Machine-learning estimates, not calculations

compound; theory; remark; result
cubic PtAl(111) covered by tetragonal Nb3B2(100); ML-predicted r2SCAN+rVV10; -; work of separation (WoS) 4.55 J/m²
R-3m RbDyO2(10-14) on Fd-3m Gd2Sn2O7(110); ML-predicted r2SCAN+rVV10; -; work of separation (WoS) 1.08 J/m²
Co(0001)–Ta-terminated tungsten carbide-structured TaN(0001) interface; ML-predicted r2SCAN+rVV10; this method has passed no lab check, and failed one on pairs that react; interfacial cleavage energy 5.85 J/m²
tetragonal Sr2TiO4(001) covered by cubic Si(100); ML-predicted r2SCAN+rVV10; -; work of separation (WoS) 2.13 J/m²